compound	space group	theory	result
gadolinium orthogallate (11-20) surface	P63cm, no. 185	ML-RPBE	RPBE ΔE_ads(*H) 0.63 eV
CaTh2N3 (011) surface	Immm, no. 71	ML-RPBE	RPBE ΔE_ads(*N) -0.45 eV
Hf2Al4Ga12Ir6Pt9 (010) surface	Cmmm, no. 65	ML-RPBE	RPBE ΔE_ads(*H) -0.20 eV
Sc3SiN (111) surface	Pm-3m, no. 221	ML-RPBE	RPBE ΔE_ads(*H) -0.99 eV
Pd3Sb (211) surface	Pm-3m, no. 221	ML-r2SCAN	Ead of S using r²SCAN -1.31 eV
ScZrW4 (210) surface	F-43m, no. 216	an ML model of the study of adsorption in HSE06 (starting from r2SCAN's structures)	adsorption energy E_ads of H at the HSE06 level -1.20 eV
CePdAs (10-10) surface	P63/mmc, no. 194	ML-r2SCAN	Ead of H using r²SCAN -0.67 eV
Mn4Co5Sn (010) surface	C2/m, no. 12	an ML model of the study of adsorption in HSE06+D4 (starting from r2SCAN's structures)	adsorption energy ΔE_H calculated with HSE06+D4 -1.04 eV